Within ML-r²SCAN, Ba₂IrPdIn₆ (space group R3̄m) is found to have a wavelength of the reflectance dip of 618 nm. The (001) surface of Ba3Sc2O6 (space group I4/mmm) was studied in ML-r²SCAN, where its predicted surface band gap equals 2.5 eV. Sr2TeS (space group R-3m) was studied in ML-r2SCAN+rVV10, where its universal anisotropy equals 0.7. Within ML-r²SCAN, Gd₂Hf₂Ga₄Co₇Ni (space group R3m) is found to have a bandwidth of the spin-wave dispersion of 105 meV. C₂H₁₀MoI₂O₁₀As₂ (space group C2/c) was studied in ML-r2SCAN+U+rVV10 shifted to the HSE06 gap, where its predicted energy difference ΔE (absorption onset minus band gap) equals 0.07 eV. Within ML-r2SCAN+U, LiSbGe₂O₆ (space group C2/c) is found to have a DOS effective mass m*_DOS (holes) of 5 m_0. InGaP₂(112) (P4̄m2) [zincblende (110)] on Pb₂HfOsO₆(100) (I4mm) [perovskite (110)] was studied in ML-r2SCAN+rVV10 with HSE06 band edges, where its conduction band lineup (InGaP₂ measured from Pb₂HfOsO₆) equals 0.3 eV. Cr replacing Al (Cr_Al) in CaAl₂O₄ (monocalcium aluminate) (space group P2₁) was studied in ML-HSE06 (remark: further charges may be stable), where its (0/-) charge transition level below the CBM equals 1.3 eV. Within ML-r²SCAN, Ho2ThScBe8Fe4 (space group I4/mmm) is found to have a lowest plasmon energy of 16 eV. Na₂NiTiO₄ (space group P2/m) (300 K) was studied in ML-r²SCAN, where its median MFP of heat-carrying phonons equals 15 nm. Zr3Co6Ge2 (space group Im-3m) was studied in ML-r²SCAN, where its magnetic moment per atom equals 0.57 Bohr magnetons per atom. Au₃₂SeS₁₅ (space group P4̄3m) (300 K) was studied in ML-r2SCAN+rVV10, where its lattice heat diffusivity equals 0.35 mm²/s. La₂P₄Al (space group I4/mmm) was studied in ML-r²SCAN, where its bulk resistivity × electron mean free path equals 22 ×10⁻¹⁶ Ω m². Within ML-r²SCAN, a neutral Ge vacancy (V_Ge) in Ta₄Ge (space group P2) (Ge-rich conditions) is found to have a formation energy without structural relaxation of 3.7 eV. MnCu₆Se₂S₃ (space group P312) was studied in ML-r²SCAN, where its energy of the lowest non-ferromagnetic order relative to the ferromagnetic state equals -8 meV per magnetic atom. Zn₂Si(331) surface (space group Fm3̄m) (from the bulk band edges) was studied in ML-HSE06, where its electron affinity (EA) equals 3.9 eV. Within ML-r2SCAN+rVV10 with HSE06 band edges, AgScO₂(0001) (R3̄m) on CuGaSe₂(103) (I4̄2d) is found to have a conduction band lineup (AgScO₂ measured from CuGaSe₂) of 1.7 eV. Within ML-r²SCAN, YPdCuSn₂ (space group I4̄m2) is found to have a resistivity–mean free path product along the worst axis of 17 ×10⁻¹⁶ Ω m². NiHgPd₄O₁₂ (space group C2) was studied in ML-r2SCAN+U, where its mean-field ordering temperature equals 23 K. SmAsS₄ (space group P1̄) (300 K) was studied in ML-r²SCAN, where its median phonon scattering time for heat-carrying modes equals 15 ps. BiPdPt₂O₆ (space group I4̄m2) was studied in ML-r²SCAN, where its density of states at the Fermi level with spin-orbit coupling equals 0.27 per eV per atom. Within ML-r²SCAN, Pd3PtSi4 (space group Pm) is found to have a ρ of 8.8 g/cc. NaSm3SiS7 (space group P63) was studied in ML-r²SCAN, where its longitudinal piezoelectric d constant maximised over direction equals 20 pC/N. ZrRuRhZn (space group Pmmm) was studied in ML-r²SCAN, where its reflectance (λ = 550 nm) equals 52 %.